Estimated by a model fitted to DFT

rhombohedral Ti₈C₅(011̄2) on cubic ErSb(100) by ML-r²SCAN+rVV10 → ideal work of separation 2.28 J m⁻²
TiSi₂(010) [Fddd] on cubic ScF₃(100) by ML-r²SCAN+rVV10 (remark: this method failed a lab check: work of separation) → ideal work of separation 0.74 J m⁻²
cubic TaIr₃(110) on orthorhombic V₆Si₅(011) by ML-r²SCAN+rVV10 → ideal work of separation 4.89 J m⁻²
hexagonal Er(0001) on orthorhombic Hf₃AlN(001) by ML-r²SCAN+rVV10 → ideal work of separation 2.84 J m⁻²
V(110) on top of O-ended PdCoO₂(0001) by ML-r²SCAN+rVV10 (remark: this method has passed no lab check, and failed one on pairs that react) → ideal work of separation 6.38 J m⁻²
Cmcm SrSn(111) on Fm-3m PbS(100) by ML-r²SCAN+rVV10 (remark: this method failed a lab check: work of separation) → ideal work of separation 0.76 J m⁻²
Fm-3m YSb(100) on P4/mbm Nb3Si2(100) by ML-r²SCAN+rVV10 → ideal work of separation 1.91 J m⁻²
CuZn(110) on top of TaB(111) by ML-r²SCAN+rVV10 (remark: this method has passed no lab check, and failed one on pairs that react) → ideal work of separation 3.3 J m⁻²
cubic BaMoO₃(110) on cubic GeTe(111) by ML-r²SCAN+rVV10 (remark: this method failed a lab check: work of separation) → ideal work of separation 0.66 J m⁻²
hexagonal Pm(0001) on trigonal SiO₂(101̄0) by ML-r²SCAN+rVV10 (remark: this method failed a lab check: work of separation) → ideal work of separation 3.11 J m⁻²
orthorhombic Co₂Si(101) on orthorhombic Ir₃Si₄(100) by ML-r²SCAN+rVV10 → ideal work of separation 4.12 J m⁻²
Ti(0001) on MgCO3(10−14) (calcite structure) by ML-r²SCAN+rVV10 (remark: this method failed a lab check: a work of adhesion's change between two substrates) → ideal work of separation 1.6 J m⁻²
Pnma BaI2(001) on Cmcm CaPtO3(001) by ML-r²SCAN+rVV10 → ideal work of separation 0.79 J m⁻²
P42/mnm TaO2(100) on Pnma NiSi(111) by ML-r²SCAN+rVV10 → ideal work of separation 1.57 J m⁻²
hexagonal NdGa₂(0001) on cubic ZrRu(110) by ML-r²SCAN+rVV10 → ideal work of separation 3.22 J m⁻²
tetragonal ZrO₂(001) on tetragonal AgTcO₄(001) by ML-r²SCAN+rVV10 → ideal work of separation 1.69 J m⁻²